Estimated by a model fitted to DFT

| crystal | method | remark | work of separation [J/m²] |
|---|---|---|---|
| I41/amd TiO2(101) on P-31m PbSb2O6(10-11) | surrogate r2SCAN+rVV10 | - | 1.12 |
| Cu(111) on PdSi(011) (MnP structure) | surrogate r2SCAN+rVV10 | this method has passed no lab check, and failed one on pairs that react | 2.84 |
| Cmcm Hf3AlN(001) on I4/mcm Ta5Si3(211) | surrogate r2SCAN+rVV10 | - | 3.49 |
| I4/mmm TiGa3(001) on I41/amd HfSiO4(101) | surrogate r2SCAN+rVV10 | this method failed a lab check: work of separation | 1.55 |
| Imma Ca3GeO(110) on I4/mmm Bi2O2Se(112) | surrogate r2SCAN+rVV10 | - | 1.78 |
| K(110) bonded to rock salt-structured ZrN(001) | surrogate r2SCAN+rVV10 | this method has passed no lab check, and failed one on pairs that react | 0.54 |
| Na(110) bonded to N-terminated ε-Fe2N-structured Ta2N(−12−11) | surrogate r2SCAN+rVV10 | this method has passed no lab check, and failed one on pairs that react | 1.09 |
| CdAs2(110)/CuAlTe2(110) | surrogate r2SCAN+rVV10 | - | 0.62 |
| SiS2(100)/hexagonal MoS2(0001) | surrogate r2SCAN+rVV10 | - | 0.16 |
| Ni2Si(001)/TiSi(110) | surrogate r2SCAN+rVV10 | - | 3.88 |
| Zn(0001)/V5Si3(110) | surrogate r2SCAN+rVV10 | - | 2.9 |
| Fddd SrN6(011) on Fm-3m LiI(100) | surrogate r2SCAN+rVV10 | - | 0.35 |
| V5Si3(100)/Ag2O3(010) | surrogate r2SCAN+rVV10 | this method failed a lab check: work of separation | 8.21 |
| Cmcm KCuO2(010) on Fdd2 PtF4(110) | surrogate r2SCAN+rVV10 | - | 0.92 |
| SrAg5(0001)/PtGe2(010) | surrogate r2SCAN+rVV10 | - | 1.83 |
| Hf5Ge3(0001)/CuInO2(01-12) | surrogate r2SCAN+rVV10 | this method failed a lab check: work of separation | 2.75 |